These calculated values have been blurred a little, so none is exact.

For the pair binding energy for neutral pair from neutral constituents (energy cost of separating the pair) of the Sn-vacancy pair (Sn_In–Vac_Ga) in CuAu-I ordered In0.5Ga0.5As (P-4m2, an ordered alloy) (remark: Sn_In–v_Ga can rearrange into a lower defect; v_Ga can rearrange into a lower defect), approximate DFT-HSE06 yields about 0.91 eV.
The energy of the lowest-lying structure found with net charge +1 and pair distance 4.26 Å, referenced to the closest pair that approximate DFT-r2SCAN assigns to the Al-vacancy pair (Al_Sn–Vac_O) in tetragonal rutile SnO2 is about 0.89 eV.
Next is diffusion of Ir-site Zn via Ir vacancies in fcc Ir, where approximate DFT-r2SCAN puts the activation energy of diffusion at about 4.17 eV.
If you need the ε(+/0) − Ev for S on C's site next to vanadium (V, which isn't a vacancy) on Si's site in 4H-SiC (P63mc), approximate DFT-HSE06 gives about 2.69 eV.
The predicted energy required to form a vacancy for Ga migration by the vacancy mechanism in Rh (Fm-3m, fcc, on Rh's site, paired with a vacancy of Rh), using approximate DFT-r2SCAN, is 1.14 eV.
Turning to the Al-N pair (Al_Y–N_O) in bixbyite Y2O3, the approximate PBE0 pair binding energy for (Al_Y-N_O)[0] formed from Al_Y[0] + N_O[0] (energy cost of separating the pair) amounts to about 0.81 eV.
System: F on O's site next to Ti on Hf's site in HfSiO4 (I41/amd); functional: approximate DFT-r2SCAN; energy of the lowest-lying structure found with net charge +1 and pair distance 4.24 Å, referenced to the closest pair: 0.14 eV.
We consider the Sn_Si defect coordinated to 1 Hf and 4 Si at site 1 in plane 2 of Si/a-Hf0.50Si0.50 junction sample 3, for which the approximate r2SCAN (VASP, relaxed, spin orbit: False) electron barrier height shift is -0.01 eV.
